Ba₃Mg₁₅InCo₉Ir₂ (space group I4mm, No. 107) by ML-r2SCAN meta-GGA => Debye temperature 277 K
Sr₂Au₃In₂ (space group Cmcm, No. 63) by ML-r2SCAN meta-GGA => predicted band gap with spin-orbit coupling 0.00 eV
BaPbMo₂O₆ (space group Amm2, No. 38) by ML-r2SCAN shifted to the HSE06 gap => birefringence at 589 nm 0.59
LaSBi₂ (space group P4/nmm, No. 129), neutral bismuth-site vacancy, Bi-rich chemical potentials by ML-r2SCAN+rVV10 => change of net moment 0.00 μB
La3RhSb4 (space group Immm) by ML-r2SCAN+rVV10 => states at Fermi level 0.335 per eV per atom
Bi₂₃Si₂AsO₄₀ (space group P1, No. 1) by ML-r2SCANh => density 8.61 g/cm³
CaRh₂Pt₈ (space group C2/m, No. 12) by ML-r2SCAN meta-GGA => permittivity at 633 nm (ε2) 25.6
N₁₈H₁₉ClO₂ (space group P2₁, No. 4) by ML-r2SCAN + SOC => r2SCAN gap with the coupling 4.65 eV